These calculated values have been blurred a little, so none is exact

crystal	case	functional	result
sinoite (Si2N2O)	Al-on-Si substitution paired with the O-on-N substitution at nearest-neighbour distance	approximate HSE06	location of ε(+1/0) above the valence band edge 0.32 eV
polar orthorhombic HfO2	first-neighbour pair formed by a single Zr atom replacing Hf and a single Ta atom replacing Hf	approximate HSE06	energy lowering upon pairing, Ta_Hf(0) + Zr_Hf(0) → Ta_Hf–Zr_Hf(0) 0 eV